Read every value below as a machine-learned estimate of what the stated method would give, not as a calculation or measurement. Some random noise has been added.

In ML-predicted r2SCAN meta-GGA, the relaxed film-substrate work of separation associated with the Cu(111)/MoO2(100) boundary decorated with B at 2.4 atoms per nm² (remark: not checked against measurements) is 1.1 J m⁻².
With the ML-predicted r2SCAN meta-GGA functional, the relaxed work of adhesion for the Au(111)/Ti-terminated Ti2SC(0001) junction incorporating 4.8 atoms of Zr per square nanometre (remark: not checked against measurements) works out to 3.4 J m⁻².
The value we adopt for the ML-predicted r2SCAN meta-GGA impurity-modified work of separation of NiAl(110) deposited over 0.58 ML of Mg on MgF2(100) (remark: not checked against measurements) is 0.3 J m⁻².
Method: ML-predicted r2SCAN+rVV10; property: relaxed film-substrate work of separation; structure: MoB2(10-14) coated with RuAl(110), with an amount of Mg equivalent to 1/3 ML at the boundary (remark: this method has passed no lab check, and failed one on pairs that react); value: 2.5 J m⁻².
With exchange and correlation described by ML-predicted r2SCAN meta-GGA, the interfacial work of separation (both surfaces relaxed, impurity retained by the one that binds it more strongly) for the Ag(111)/Nb2O5(111) interface with an amount of H equivalent to 0.86 ML (remark: not checked against measurements) is 0.19 J m⁻².
The interfacial work of separation obtained with ML-predicted r2SCAN+rVV10 for Li(110) on AlN(11-20) with 2/3 ML of F where the two meet (remark: this method failed its lab check) is 2.03 J m⁻².
The interfacial work of separation (both surfaces relaxed, impurity retained by the one that binds it more strongly) obtained with ML-predicted r2SCAN+rVV10 for an overlayer of NiAl(110) on YOF(0001) with 6.0e14 S atoms per square centimetre at the buried interface (remark: this method failed a lab check: a work of adhesion's change between two substrates) is 0.4 J m⁻².
If ML-predicted r2SCAN+rVV10 is used for an overlayer of Ba(110) on Ni2Si(100) with 1.2e15 F atoms per square centimetre at the buried interface (remark: this method has passed no lab check, and failed one on pairs that react), the resulting relaxed work of separation (cost per unit area of detaching the film, with the impurity on the more favourable face) is 2.27 J m⁻².
The predicted relaxed separation work (lower of the values for leaving the impurity on the film or on the substrate) for a film of Cr(110) on YSi(111) with B at 5.3 atoms per nm² at the interface (remark: not checked against measurements), using ML-predicted r2SCAN meta-GGA, is 3.3 J m⁻².
With exchange and correlation described by ML-predicted r2SCAN+rVV10, the relaxed separation work for an interface holding 2.9e14 atoms/cm² of C between Fe(110) and Pt-terminated PtCoO2(0001) (remark: this method has passed no lab check, and failed one on pairs that react) is 5.4 J m⁻².
For Be(0001) deposited over an amount of S equivalent to 1/2 ML on B-terminated TaB2(0001) (remark: this method has passed no lab check, and failed one on pairs that react), the work of separation (relaxed, with the impurity staying on whichever surface gives the lower energy) expected from ML-predicted r2SCAN+rVV10 is 1.2 J m⁻².
If you need the relaxed interfacial work of separation for the Ag(111)/IrO2(100) interface with 8.5 atoms/nm² of S (remark: this method has passed no lab check, and failed one on pairs that react), ML-predicted r2SCAN+rVV10 gives 1.07 J m⁻².
What does ML-predicted r2SCAN meta-GGA give for the relaxed work of adhesion of the Al(001)/NaF(110) boundary decorated with 9.0 atoms/nm² of C (remark: not checked against measurements)? about 0.8 J m⁻².
With exchange and correlation described by ML-predicted r2SCAN meta-GGA, the relaxed interfacial work of separation for the Sn(100)/Pd2Si(10-11) junction incorporating a sheet density of 9.4e14 O atoms per cm² (remark: not checked against measurements) is about 1.1 J m⁻².
Modelling NiAl(110) on Mo2C(111) with H at an areal density of 5.1 nm^-2 where the two meet (remark: not checked against measurements) with ML-predicted r2SCAN meta-GGA, one finds that the relaxed interfacial work of separation is 1.7 J m⁻².
